Estimates, from a fitted model

# ML-estimated bandgap [electronvolts]; ML-estimated modulus of elasticity [GPa]; ML-estimated thermal conductivity [W/mK]
Cs₂SnBr₅.₇₂F₀.₂₈ | 2.9 14.4 0.50
MgAg2GeS4 | 2.7 47.7 0.66
Ag₃PSe₄ | 1.6 31.1 0.33
Al₀.₀₁Ga₀.₉₉SbTe | 0.76 55 2.0
W₂Tl₂O₇ | 3.6 42.4 1.3
KYGeSe4 | 2.2 33.2 1.1
CsNa₈Bi₂₁O₃₆ | 2.7 53 1.2
In₁.₀₁Cu₀.₆₂Se₂.₃₈ | 0.9 46.4 2.4
FeCs₂LiBr₆ (Fm-3m, No. 225) | 1.8 20.5 0.73
AgIn(TeO4)2 | 2.5 126 3.9
GdIn₁.₈Ga₁.₂S₆ | 2.2 64 1.0
TbCd₃P₂.₉As₀.₁ | 1.0 88 2.4
Sr0.06Ca0.94Fe2As2 | 0.32 71 2.9
Al₀.₅₈In₀.₄₂P | 2.3 105 17
HgDy₂S₄ | 1.9 64 1.7
Cd₃AsS₄Cl | 2.6 43.1 0.8
Co₂Nd₂Se₂O₃ (I4/mmm, No. 139) | 1.4 111 2.4
Cd3(OI)2 | 2.7 39.8 1.4
CrS₀.₈₅O₀.₁₅Br (Pmmn, No. 59) | 1.5 42.4 4.4
PdBr | 1.3 30.9 8
SiPFe | 0.50 309 13
Cs₂Sn₀.₉₃In₀.₁I₅.₉ | 1.2 13.0 0.39
Mn₃CaP₂O₉ | 5.3 109 2.1
H₆PtNa₄S₆ | 2.2 24.8 1.5
TiS₁.₉₇Se₀.₀₃ (R3m, No. 160) | 0.68 67 4.5
Pr0.9Ce0.1Sb2S4 | 1.3 53 0.8
Mn₃Fe₂Se₃O₁₂ (Ia-3d, No. 230) | 2.0 93 2.5
NdNaI₄O₁₂ | 4.3 49.0 1.0
Li0.1Zn0.9Ge1.1B0.9N3 | 3.8 260 9
CuGa₀.₅₃Cr₀.₄₇O₂ | 2.9 158 4.2
TlSr₂O₇H₇ | 3.8 55 1.4
Nd₂Pb₂O₂.₈S₄.₂ | 1.6 81 1.4